1. amorphous SiO2/HfO2 with an oxide layer of 75% Ga and 25% Ti: ML-DFT (r2SCAN) (remark: a learned potential made the glass; this method failed a lab check; the HfO2 is largely crystalline) threshold-voltage change (ΔV$_{TH}$) 0.108 V
2. amorphous SiO2/HfO2 with an oxide layer of 75% Y and 25% Mg: ML-DFT (r2SCAN) (remark: a learned potential made the glass; this method failed a lab check; the HfO2 is largely crystalline) threshold-voltage change (ΔV$_{TH}$) -0.390 V
3. amorphous SiO2/HfO2 with an oxide layer of 75% Li and 25% Gd: ML-DFT (r2SCAN) (remark: a learned potential made the glass; this method failed a lab check; the HfO2 is largely crystalline) threshold-voltage change (ΔV$_{TH}$) -0.772 V
4. amorphous SiO$_2$/HfO$_2$ with a mixed-oxide dipole layer (50% B, 50% Tl): ML-DFT (r2SCAN) (remark: a learned potential made the glass; this method failed a lab check; the HfO2 is largely crystalline) threshold-voltage change (ΔV$_{TH}$) -0.925 V
5. amorphous SiO$_2$/HfO$_2$ with a mixed-oxide dipole layer (50% Tb, 50% Hg): ML-DFT (r2SCAN) (remark: a learned potential made the glass; this method failed a lab check; the HfO2 is largely crystalline) threshold-voltage change (ΔV$_{TH}$) -0.674 V
6. amorphous SiO$_2$/HfO$_2$ with a mixed-oxide dipole layer (50% Ba, 50% Th): ML-DFT (r2SCAN) (remark: a learned potential made the glass; this method failed a lab check; the HfO2 is largely crystalline) threshold-voltage change (ΔV$_{TH}$) -0.938 V
7. amorphous SiO$_2$/HfO$_2$ with a mixed-oxide dipole layer (75% Gd, 25% Ga): ML-DFT (r2SCAN) (remark: a learned potential made the glass; this method failed a lab check; the HfO2 is largely crystalline) threshold-voltage change (ΔV$_{TH}$) -0.345 V
8. amorphous SiO$_2$/HfO$_2$ with a mixed-oxide dipole layer (75% Mg, 25% Po): ML-DFT (r2SCAN) (remark: a learned potential made the glass; this method failed a lab check; the HfO2 is largely crystalline) threshold-voltage change (ΔV$_{TH}$) -0.640 V
9. amorphous SiO2/HfO2 with an oxide layer of 75% U and 25% Zr: ML-DFT (r2SCAN) (remark: a learned potential made the glass; this method failed a lab check; the HfO2 is largely crystalline) threshold-voltage change (ΔV$_{TH}$) -0.202 V
10. amorphous SiO$_2$/HfO$_2$ with a mixed-oxide dipole layer (75% Ac, 25% B): ML-DFT (r2SCAN) (remark: a learned potential made the glass; this method failed a lab check; the HfO2 is largely crystalline) threshold-voltage change (ΔV$_{TH}$) -0.541 V
11. amorphous SiO$_2$/HfO$_2$ with a mixed-oxide dipole layer (75% Mo, 25% Na): ML-DFT (r2SCAN) (remark: a learned potential made the glass; this method failed a lab check; the HfO2 is largely crystalline) threshold-voltage change (ΔV$_{TH}$) -0.757 V
12. amorphous SiO$_2$/HfO$_2$ with a mixed-oxide dipole layer (75% Be, 25% Sr): ML-DFT (r2SCAN) (remark: a learned potential made the glass; this method failed a lab check; the HfO2 is largely crystalline) threshold-voltage change (ΔV$_{TH}$) -0.315 V
13. amorphous SiO2/HfO2 with an oxide layer of 75% Ac and 25% Ba: ML-DFT (r2SCAN) (remark: a learned potential made the glass; this method failed a lab check; the HfO2 is largely crystalline) threshold-voltage change (ΔV$_{TH}$) -0.826 V
14. amorphous SiO$_2$/HfO$_2$ with a mixed-oxide dipole layer (75% Ta, 25% Dy): ML-DFT (r2SCAN) (remark: a learned potential made the glass; this method failed a lab check; the HfO2 is largely crystalline) threshold-voltage change (ΔV$_{TH}$) -0.148 V
15. amorphous SiO$_2$/HfO$_2$ with a mixed-oxide dipole layer (75% Ta, 25% Ca): ML-DFT (r2SCAN) (remark: a learned potential made the glass; this method failed a lab check; the HfO2 is largely crystalline) threshold-voltage change (ΔV$_{TH}$) -0.316 V
16. amorphous SiO$_2$/HfO$_2$ with a mixed-oxide dipole layer (50% Nb, 50% W): ML-DFT (r2SCAN) (remark: a learned potential made the glass; this method failed a lab check; the HfO2 is largely crystalline) threshold-voltage change (ΔV$_{TH}$) -0.215 V
17. amorphous SiO$_2$/HfO$_2$ with a mixed-oxide dipole layer (50% Lu, 50% Y): ML-DFT (r2SCAN) (remark: a learned potential made the glass; this method failed a lab check; the HfO2 is largely crystalline) threshold-voltage change (ΔV$_{TH}$) -0.312 V
18. amorphous SiO$_2$/HfO$_2$ with a mixed-oxide dipole layer (75% Ga, 25% Sn): ML-DFT (r2SCAN) (remark: a learned potential made the glass; this method failed a lab check; the HfO2 is largely crystalline) threshold-voltage change (ΔV$_{TH}$) 0.082 V
19. amorphous SiO$_2$/HfO$_2$ with a mixed-oxide dipole layer (75% B, 25% Tc): ML-DFT (r2SCAN) (remark: a learned potential made the glass; this method failed a lab check; the HfO2 is largely crystalline) threshold-voltage change (ΔV$_{TH}$) -0.252 V
20. amorphous SiO2/HfO2 with an oxide layer of 75% Gd and 25% Ba: ML-DFT (r2SCAN) (remark: a learned potential made the glass; this method failed a lab check; the HfO2 is largely crystalline) threshold-voltage change (ΔV$_{TH}$) -0.748 V
21. amorphous SiO2/HfO2 with an oxide layer of 75% Te and 25% Zr: ML-DFT (r2SCAN) (remark: a learned potential made the glass; this method failed a lab check; the HfO2 is largely crystalline) threshold-voltage change (ΔV$_{TH}$) -0.718 V
22. amorphous SiO$_2$/HfO$_2$ with a mixed-oxide dipole layer (75% Pr, 25% Li): ML-DFT (r2SCAN) (remark: a learned potential made the glass; this method failed a lab check; the HfO2 is largely crystalline) threshold-voltage change (ΔV$_{TH}$) -0.718 V
23. amorphous SiO2/HfO2 with an oxide layer of 50% Rb and 50% V, at 10.9×10¹⁴ cations/cm²: ML-DFT (r2SCAN) (remark: a learned potential made the glass; this method failed a lab check; the HfO2 is largely crystalline) threshold-voltage change (ΔV$_{TH}$) -1.223 V
24. amorphous SiO$_2$/HfO$_2$ with a mixed-oxide dipole layer (50% Lu, 50% Sn): ML-DFT (r2SCAN) (remark: a learned potential made the glass; this method failed a lab check; the HfO2 is largely crystalline) threshold-voltage change (ΔV$_{TH}$) -0.131 V